Estimates for ideal, clean interfaces

Formula	Theory	Remark	Work of separation [J/m²]
rhombohedral LiRhO2(0001)/rhombohedral CsICl2(01-12) junction	ML-predicted r2SCAN+rVV10	-	0.43
orthorhombic SrNbO3(010)/cubic MgAu(111) junction	ML-predicted r2SCAN+rVV10	-	1.7
P63/mmc Pm(0001) on Fm-3m ScB12(100)	ML-predicted r2SCAN+rVV10	-	3.51
Pmmn RuB2(001) on P42/mnm RuO2(101)	ML-predicted r2SCAN+rVV10	-	3.14
α-W(110)/orthorhombic FeAl6(001) junction	ML-predicted r2SCAN+rVV10	-	4.42
cubic Ba3SnO(110)/hexagonal MgB2(10-11) junction	ML-predicted r2SCAN+rVV10	-	0.92
I4/mmm Y2BiO2(001) on Pm-3m KMgH3(100)	ML-predicted r2SCAN+rVV10	this method failed a lab check: work of separation	0.72
cubic Nb3Ge(110)/tetragonal VNi3(001) junction	ML-predicted r2SCAN+rVV10	-	4.49
ferroelectric orthorhombic ZrO2(100)/rhombohedral SbI3(10-11) junction	ML-predicted r2SCAN+rVV10	-	0.54
rhombohedral KTbS2(0001)/monoclinic As2Te3(100) junction	ML-predicted r2SCAN+rVV10	-	0.27
P63/mmc Ru(0001) on P6/mmm HfB2(11-20)	ML-predicted r2SCAN+rVV10	-	4.89
Pm-3m TmAu(110) on Cmmm BiTi8O7(010)	ML-predicted r2SCAN+rVV10	-	2
fcc Pt(110)/hexagonal MoN(11-20) junction	ML-predicted r2SCAN+rVV10	-	4.29
P63/mmc Ta4AlC3(0001) on P42/n Zr3Ge(100)	ML-predicted r2SCAN+rVV10	-	3.75
hexagonal Ti2GaC(0001)/413 MAX phase AlTi4N3(0001) junction	ML-predicted r2SCAN+rVV10	-	5.06
Pm-3m TiTc(100) on Fm-3m CdO(100)	ML-predicted r2SCAN+rVV10	this method failed a lab check: work of separation	3.22
β-Ta2N(0001)/pyrite-type PdSb2(100) junction	ML-predicted r2SCAN+rVV10	-	3.06
hexagonal Be(0001)/delafossite PtCoO2(0001) junction	ML-predicted r2SCAN+rVV10	-	6.37
PbF2(110) covered by K(110)	ML-predicted r2SCAN+rVV10	this method failed a lab check: a work of adhesion's change between two substrates	0.49
hexagonal Mn5Ge3(10-10)/hexagonal VB2(10-11) junction	ML-predicted r2SCAN+rVV10	-	2.73
cubic CaF2(111)/trigonal CaIr2P2(0001) junction	ML-predicted r2SCAN+rVV10	-	0.57
P-3m1 Sc2C(0001) on Fm-3m Pd(110)	ML-predicted r2SCAN+rVV10	-	4.56
hexagonal Tb(10-10)/hexagonal Pr(0001) junction	ML-predicted r2SCAN+rVV10	-	2.24
P-43m Cu3VS4(110) on Pm-3m SrTiO3(110)	ML-predicted r2SCAN+rVV10	-	0.85